Estimated by a model fitted to DFT

Pm-3m LaSn3(100) on Fm-3m LaBi(100) was studied in ML-predicted r2SCAN+rVV10, where its separation work equals 1.4 J/m2.

Ru₂Si(001) on a ZnCN₂(110) substrate was studied in ML-predicted r2SCAN+rVV10 (remark: this method failed a lab check: work of separation), where its separation work equals 1.1 J/m2.

Pm-3m Ni3Si(111) on P63/mmc Co(0001) was studied in ML-predicted r2SCAN+rVV10, where its separation work equals 4.8 J/m2.

CoPt(001) on an AgAlTe₂(101) substrate was studied in ML-predicted r2SCAN+rVV10 (remark: this method failed a lab check: work of separation), where its separation work equals 2.4 J/m2.

Ni₃Sn₄(001) on a PtCoO₂(0001) substrate was studied in ML-predicted r2SCAN+rVV10, where its separation work equals 4.4 J/m2.

Pm-3m RuAl(100) on P63/mmc RhTe(10-10) was studied in ML-predicted r2SCAN+rVV10, where its separation work equals 2.8 J/m2.

WSi₂(101) on a PtSn₂(111) substrate was studied in ML-predicted r2SCAN+rVV10, where its separation work equals 1.4 J/m2.

I-4 Cu2ZnSnS4(100) on I-42d ZnGeP2(100) was studied in ML-predicted r2SCAN+rVV10, where its separation work equals 1.8 J/m2.